At the ML-r2SCAN+rVV10 with HSE06 band edges level, WSSe monolayer (S side down)/Ag(110) (remark: this method failed a lab check) shows a barrier height ΦBn of 0.29 eV. At the ML model of a dielectric-dependent hybrid + SOC level, Sr0.5Ba0.5TiO3/BaTi0.5Zr0.5O3 (substrate: LaInO3(001)) (remark: this method failed a lab check) shows a conduction band offset Ec(BaZr0.5Ti0.5O3) − Ec(Ba0.5Sr0.5TiO3) of 0.57 eV. According to ML-r2SCAN, amorphous SiO2/HfO2 with an oxide layer of 75% B and 25% Nb (remark: a learned potential made the glass; this method failed a lab check; the HfO2 is largely crystalline) has a change in threshold voltage of -0.137 V. At the ML-r2SCAN level, intermetallic Y4Li5Zr (I-4m2, no. 119) shows a bulk modulus of 30.9 GPa.